Predictions of a model fitted to DFT for real and hypothetical materials (not first-principles results)

ML-r2SCAN+U run on Co2AsO4 (space group Imma), neutral vacancy on the O sublattice, under oxygen-rich conditions finished: defect formation enthalpy ΔH_f = 3.27 eV
ML-r²SCAN run on Rb5Nb3V2O15 (space group Cm), neutral O vacancy, O-rich finished: defect formation enthalpy ΔH_f = 4.01 eV
ML-r2SCAN+rVV10 run on Mg15CdSe8S8 (space group Fmm2), neutral vacancy on the Mg sublattice, under magnesium-rich conditions finished: defect formation enthalpy ΔH_f = 5.48 eV
ML-r²SCAN run on Sr4BeHg3O4 (space group P4/nmm), neutral vacancy on the O sublattice, under oxygen-rich conditions finished: defect formation enthalpy ΔH_f = 5.06 eV
ML-r²SCAN run on B4Mo2O7Se3 (space group I41/amd), neutral Mo vacancy, Mo-rich finished: defect formation enthalpy ΔH_f = 5.34 eV
ML-r²SCAN run on NiTeSe2 (space group R-3m), neutral vacancy on the Te sublattice, under tellurium-rich conditions finished: defect formation enthalpy ΔH_f = 0.37 eV
ML-r2SCAN+U run on BaCaCo(AsO4)2 (space group P-1), neutral vacancy on the O sublattice, under oxygen-rich conditions finished: defect formation enthalpy ΔH_f = 2.59 eV
ML-r2SCAN+rVV10 run on K4Ge(P2S6)2 (space group C2/c), neutral S vacancy, S-rich finished: defect formation enthalpy ΔH_f = 0.85 eV
ML-r²SCAN run on Cu4Ag6S5 (space group P31m), neutral vacancy on the S sublattice, under sulfur-rich conditions finished: defect formation enthalpy ΔH_f = 1.43 eV
ML-r²SCAN run on ZrMnP2 (space group Pbam), neutral P vacancy, P-rich finished: defect formation enthalpy ΔH_f = 2.52 eV
ML-r²SCAN run on LaNi2In (space group Fm-3m), neutral Ni vacancy, Ni-rich finished: defect formation enthalpy ΔH_f = -0.36 eV
ML-r²SCAN run on dimanganese boride (space group I4/mcm), neutral vacancy on the Mn sublattice, under manganese-rich conditions finished: defect formation enthalpy ΔH_f = 2.34 eV
ML-r²SCAN run on La3Cu4Ca2As6 (space group P31m), neutral vacancy on the La sublattice, under lanthanum-rich conditions finished: defect formation enthalpy ΔH_f = 5.29 eV
ML-r2SCAN+rVV10 run on Sr7Sb3O2 (space group I4/mmm), neutral O vacancy, O-rich finished: defect formation enthalpy ΔH_f = 6.21 eV
ML-r²SCAN run on Yb3Ni7B2 (space group P63/mmc), neutral vacancy on the Ni sublattice, under nickel-rich conditions finished: defect formation enthalpy ΔH_f = 1.44 eV
ML-r2SCAN+D4 run on Ag8SiSe6 argyrodite (space group Pmn21), neutral vacancy on the Se sublattice, under selenium-rich conditions finished: defect formation enthalpy ΔH_f = 1.54 eV